Formula  Symmetry  Method  Ionic part of the relative permittivity
Gd2SnS5  Pbam, no. 55  ML-r2SCAN  11.7
KCuCl3 (potassium copper trichloride)  P6122, no. 178  ML-r2SCAN+rVV10 and HSE06  4.16
Cu3Mo2O9  Pnma, no. 62  ML-PBEsol+U  4.10
SrAl2O4 (strontium aluminate)  P63, no. 173  ML-r2SCAN  7.3
RaFe2(PO4)2  P-1, no. 2  ML-r2SCAN+U and HSE06  6.7
CaCdSe2  R-3m, no. 166  ML-r2SCAN  12.1
YScO2S  Cm, no. 8  ML-r2SCAN  9.6
Sr2LaFe5WO13  P21/m, no. 11  ML-r2SCAN+U and HSE06  22.9
BeAl2GeAs4  I-42m, no. 121  ML-r2SCAN  1.52
Li4Mg3CoH12N8  C2221, no. 20  ML-r2SCAN  3.49
Lu11Nb12AsO49  Fm-3m, no. 225  ML-r2SCAN  42.7
Ba2ScFeO5  Ima2, no. 46  ML-r2SCAN  14.9
Cu2CdI3Br  Cm, no. 8  ML-r2SCAN and r2SCAN+rVV10  1.85
RaP2  C2/c  ML-r2SCAN  8.2
PoTe3Rh4Br3Cl  P1, no. 1  ML-r2SCAN and r2SCAN+rVV10  3.72
V2Cd3Sn13O32  R-3m  ML-r2SCAN  8.9
CdAsP  P3m1, no. 156  ML-r2SCAN and r2SCAN+rVV10  1.76
ordered Mg0.5Cd0.5SnAs2  I-4, no. 82  ML-r2SCAN and r2SCAN+rVV10  2.51
Sr2NiMoO6 (strontium nickel molybdate)  I4/m, no. 87  ML-r2SCAN+U and HSE06  17.0
Ge2ZrSiN4  I-4, no. 82  ML-r2SCAN  12.4
CaMoO4 (calcium molybdate)  P2/c, no. 13  ML-r2SCAN  10.0
YSb3Te6  R3m, no. 160  ML-r2SCAN and r2SCAN+rVV10  53
ordered Zn0.5Cd0.5Ga2Se4  P21, no. 4  ML-r2SCAN and r2SCAN+rVV10  3.11
NiSnMnF6  P42nm, no. 102  ML-r2SCAN+U and HSE06  10.8
ZnH4C4O4 (zinc succinate)  C2/c, no. 15  ML-r2SCAN  1.42
SrCrSF5  P1, no. 1  ML-r2SCAN+U and HSE06  4.36
BiGeS  P21/c  ML-r2SCAN  7.2
Na4CdP2  R-3m, no. 166  ML-r2SCAN and r2SCAN+rVV10  3.68
La2TiHgO6  Fm-3m, no. 225  ML-r2SCAN  59
ordered Hg0.8Zn0.2Se  R3m, no. 160  ML-r2SCAN and r2SCAN+rVV10  9.3
BaSn(H2PO2)6  R-3, no. 148  ML-r2SCAN and r2SCAN+rVV10  2.55
LaSeO3  P21/c, no. 14  ML-r2SCAN+U and HSE06  8.9